# ML estimates for possibly hypothetical materials

We ran ML-r2SCAN+rVV10 on Fm-3m Al(111) on R-3m SrCN2(11-20) (remark: this method failed a lab check) and found that its separation work is 0.6 J/m^2. When Fm-3m ErSb(100) on I4/mmm Pr2O2Te(101) is calculated with ML-r2SCAN+rVV10 (remark: this method failed a lab check), the separation work is 0.8 J/m^2. We ran ML-r2SCAN+rVV10 on a MnF2 (100)/SrGeF6 (01-12) [R-3m] junction (remark: this method failed a lab check) and found that its separation work is 0.8 J/m^2. When a Ti3Al (0001)/orthorhombic BaTiO3 (010) junction is calculated with ML-r2SCAN+rVV10 (remark: this method failed a lab check), the separation work is 2.4 J/m^2.